Estimated by a model fitted to DFT

ML-estimated r²SCAN+rVV10 run on I4/mcm CuAl₂ (101)/P6/mmm YSi₂ (10-10) interface finished: interface separation energy = 2 J/m2
ML-estimated r²SCAN+rVV10 run on Im-3m Mo (110)/Pm-3n V₃Ge (111) interface finished: interface separation energy = 4.8 J/m2
ML-estimated r²SCAN+rVV10 run on Pm-3m Ti₃AlN (111)/Fm-3m Pd (111) interface finished: interface separation energy = 5.3 J/m2
ML-estimated r²SCAN+rVV10 run on Fd-3m NdMg₂ (100)/R-3m RbSmS₂ (10-14) interface (remark: this method failed a lab check: work of separation) finished: interface separation energy = 1.2 J/m2
ML-estimated r²SCAN+rVV10 run on Pnma Ni₂Ge (001)/Pnma TiB (001) interface finished: interface separation energy = 4.7 J/m2
ML-estimated r²SCAN+rVV10 run on P6₃/mmc Ti (0001)/R-3 Ba₂BiSbO₆ (0001) interface (remark: this method failed a lab check: work of separation) finished: interface separation energy = 3.1 J/m2
ML-estimated r²SCAN+rVV10 run on Fm-3m Pt (100)/R-3m PtCoO₂ (0001) interface finished: interface separation energy = 5.2 J/m2
ML-estimated r²SCAN+rVV10 run on P6₃/mmc Co (0001)/P6₃/mmc BaAgP (10-10) interface (remark: this method failed a lab check: work of separation) finished: interface separation energy = 1.7 J/m2
ML-estimated r²SCAN+rVV10 run on I41/amd Sn(100) on Fddd Ag2SO4(011) (remark: this method failed a lab check: work of separation) finished: interface separation energy = 0.9 J/m2
ML-estimated r²SCAN+rVV10 run on R-3m NaYS2(0001) on P-3m1 CaMg2Sb2(0001) finished: interface separation energy = 0.5 J/m2
ML-estimated r²SCAN+rVV10 run on Pm-3m YbIn (100)/Pnma MoO₃ (100) interface (remark: this method failed a lab check: work of separation) finished: interface separation energy = 4 J/m2
ML-estimated r²SCAN+rVV10 run on P6₃/mmc NbSe₂ (0001)/P6₃mc InN (10-10) interface (remark: this method failed a lab check: work of separation) finished: interface separation energy = 0.8 J/m2